Neural-network predictions (not simulated directly):

According to ML-r2SCAN, SrBiMnSe3 [C2/m] has a largest local spin moment inside an integration sphere of 4.12 μ_B. According to ML-r²SCAN+U, MgFeAs₂IrO₈ [P2/m] has a largest local spin moment inside an integration sphere of 3.85 μ_B. According to ML-r²SCAN+U, MnFePd(PO₄)₃ [R3c] has a largest local spin moment inside an integration sphere of 4.08 μ_B. At the ML-r²SCAN+U level, Rb₄MnZn₃P₁₂O₃₆ [R3̄m] shows a largest local spin moment inside an integration sphere of 4.22 μ_B. At the ML-r2SCAN level, BaBi₂RuO₆ [P2₁2₁2] shows a largest local spin moment inside an integration sphere of 1.02 μ_B. According to ML-r2SCAN, EuFeGe₃ [I4mm] has a largest local spin moment inside an integration sphere of 6.78 μ_B. At the ML-r²SCAN+rVV10 level, Na₂RuBr₆ [C2/m] shows a largest local spin moment inside an integration sphere of 1.30 μ_B. According to ML-r²SCAN+U, aluminum vanadate [Pbcn] has a largest local spin moment inside an integration sphere of 0.93 μ_B.